# Learned estimates of DFT results

When amorphous ZrMgO3 on GaN is calculated with ML-r²SCAN with hybrid band edges (remark: a learned potential made the glass; this method failed a lab check), the band offset CBM(insulator) − CBM(semiconductor) is 1.53 eV. When Hf$_5$Ga$_3$C$_3$N$_8$ (221) (No. 51) is calculated with ML-r2SCAN meta-GGA, the surface formation energy is 1.52 J m⁻². When amorphous Sb35S44Se21 is calculated with ML-r²SCAN with HSE06's shift (remark: a learned potential made the glass; this method failed a lab check), the estimated optical gap E$_{opt}$ from Tauc extrapolation is 1.55 eV. We ran an ML model of a learned potential on a-SiYScO$_x$N$_y$ (Si:Y:Sc = 46:34:20, O:N = 75:25) and found that its ρ is 3.85 g/cc. When the MnSb/Ge(111) metal-semiconductor junction is calculated with ML-r²SCAN with HSE06 band edges (remark: this method failed a lab check), the Schottky barrier height for electrons is 0.51 eV. When K7DySn7Cl24 (P2_1, No. 4) is calculated with ML-r²SCAN+rVV10, the formation energy per atom is -1.76 eV/atom. We ran ML-r2SCAN meta-GGA on Sm$_2$GdZr$_6$ScAs$_4$P$_3$ (No. 25) (remark: 4f levels left out) and found that its estimated band gap is 0.00 eV. When Cu(001) on LiF(001) (rock salt structure) is calculated with ML-r²SCAN+rVV10 with HSE06 band edges, the Schottky barrier height for electrons is 6.22 eV.